Estimates, from a fitted model

For each compound: ML-estimated band gap [eV]; ML-estimated volume per atom [Å³ per atom]; ML-estimated formation enthalpy [eV/atom]; ML-estimated Young's modulus [gigapascals]; ML-estimated Debye temperature [kelvins]
CdTe0.98Ir0.02MoO6: 3.50 14.05 -1.6 73 288
Ga$_{2}$CuO$_{3.465}$Se$_{0.035}$: 2.53 11.02 -1.8 170 487
YFe3B4O12 [R32]: 2.66 9.82 -2.5 170 580
SrZn$_{4}$Eu$_{4}$Sb$_{4}$P$_{2}$: 0.59 26.4 -0.9 67 217
CeCuB$_{5}$O$_{10}$: 3.63 9.37 -2.7 210 681
Ba$_{3}$SnBi$_{1.92}$In$_{0.08}$Se$_{8}$: 1.04 30.4 -1.2 50 186
trigonal Nd$_{6}$In$_{32}$S$_{21}$ [P31m]: 0.93 24.9 -0.8 56 210
CsPr2Cu0.7Li0.3Se4 [Cmcm]: 1.71 28.9 -1.8 57 206